Machine-learning estimates for possibly hypothetical materials

compound	symmetry	case	method	remark	result
BeFeO₂	I4₁/amd	calculated at 300 K	ML-r²SCAN+U	-	median relaxation time of heat-carrying phonons 11.7 ps
AuPt₂Zr₃	P4/mmm	-	ML-DFT (r2SCAN)	-	imaginary part of the interband dielectric function at 3 eV 6.35
ScP2Te6	R3	-	ML-r²SCAN+rVV10	-	phonon band centre 142 cm-1
Mg₅PtRh₄	P4/mmm	-	ML-DFT (r2SCAN)	probably metallic, and in good metals electrons carry most of the heat	minimal lattice thermal conductivity (k_min) 0.99 W/(m K)